# Values estimated by a neural network for materials that may not exist (not first-principles results)

| crystal | symmetry | theory | minimum direct energy gap less the fundamental gap with the dielectric-dependent hybrid DD-r²SCANH [eV] |
|---|---|---|---|
| TlScS2 | R-3m | ML-DD-r2SCANH with spin-orbit coupling | 1.071 |
| tetragonal CuZn₂InSe₄ | I4̄, tetragonal | ML-DD-r2SCANH with spin-orbit coupling | 0.000 |
| orthorhombic Ba₂SrTi₃O₉ | Pca2₁, orthorhombic | ML-DD-r2SCANH | 0.100 |
| rhombohedral Ca₃Al₇N₉ | R3̄m, rhombohedral | ML-DD-r2SCANH with spin-orbit coupling | 0.094 |
| orthorhombic KLaO₂ | Pna2₁, orthorhombic | ML-DD-r2SCANH with spin-orbit coupling | 0.069 |
| cubic ordered Mg₀.₂₅Zn₀.₇₅O | Pm3̄m, cubic | ML-DD-r2SCANH with spin-orbit coupling | 1.278 |
| tetragonal CuAl₂AuTe₄ | I4̄2m, tetragonal | ML-DD-r2SCANH with spin-orbit coupling | 0.000 |
| monoclinic CdZn₂Se₃ | Cc, monoclinic | ML-DD-r2SCANH with spin-orbit coupling | 0.000 |
| orthorhombic Mn₂InAsSe₂ | Imm2, orthorhombic | ML-DD-r2SCANH with spin-orbit coupling | 0.041 |
| orthorhombic Ag₂SiO₃ (silver metasilicate) | Cmc2₁, orthorhombic | ML-DD-r2SCANH | 0.463 |
| triclinic C₂₀H₃₀N₈O₈ | P1̄, triclinic | ML-DD-r2SCANH with spin-orbit coupling | 0.043 |
| tetragonal LaBiSe₂Te | I4mm, tetragonal | ML-DD-r2SCANH with spin-orbit coupling | 0.037 |